Rough figures, taken from calculations and perturbed at random

| Crystal | Space group | Case | Theory | Remark | Result |
|---|---|---|---|---|---|
| monoclinic HfO2 | P21/c | F on O's site next to a vacancy of Hf | approximate HSE06 | v_Hf(-4) may not be converged | binding energy (positive if they attract) (Fermi level at the conduction band's bottom) 1.24 eV |
| GaAs | - | indium–vacancy defect pair (In_Ga–V_Ga) | approximate HSE06 | In_Ga–v_Ga can rearrange into a lower defect; v_Ga can rearrange into a lower defect | binding energy (positive if they attract) (In_Ga(0) + v_Ga(-3) → In_Ga–v_Ga(-3)) 0.05 eV |
| 4H-SiC | - | arsenic–boron defect pair (As_Si–B_Si) | approximate HSE06 | - | binding energy (positive if they attract) (Fermi level at the conduction band's bottom) 0.02 eV |
| monoclinic ordered Hf0.5Zr0.5O2 | Pc, #7 | lanthanum–hydrogen defect pair (La_Hf–H_i), alloy with ordered site occupancy | approximate HSE06 | - | binding energy (positive if they attract) (La_Hf(-1) + H_i(+1) → La_Hf–H_i(0)) 0.71 eV |
| GaN | - | carbon–sulfur defect pair (C_N–S_N) | approximate HSE06 | - | binding energy (positive if they attract) (between neutral defects) 3.24 eV |
| Si | - | bismuth–silicon defect pair (Bi_Si–Si_i) | approximate HSE06 | - | binding energy (positive if they attract) (Bi_Si(+1) + Si_i(-1) → Bi_Si–Si_i(0)) 0.36 eV |
| beta-Ga2O3 | C2/m, #12 | magnesium–nitrogen defect pair (Mg_Ga–N_O) | approximate HSE06 | - | binding energy (positive if they attract) (Mg_Ga(-1) + N_O(+4) → Mg_Ga–N_O(+3)) 1.56 eV |